Estimated by a model fitted to DFT

[ML-predicted r2SCAN+rVV10] Cu (001) on a wolframite-structured ZnWO4 (010) substrate (remark: this method failed a lab check: a work of adhesion's change between two substrates): separation work = 0.9 J m⁻²
[ML-predicted r2SCAN+rVV10] Si2N2O (110)/K3AuO (110): ideal work of separation (W_sep) = 1.3 J m⁻²
[ML-predicted r2SCAN+rVV10] Ru2Si (100)/Sr3GeO (100) (remark: this method failed a lab check: work of separation): ideal work of separation (W_sep) = 2.2 J m⁻²
[ML-predicted r2SCAN+rVV10] Sb2Te (0001)/CuMnAs (100): ideal work of separation (W_sep) = 1.1 J m⁻²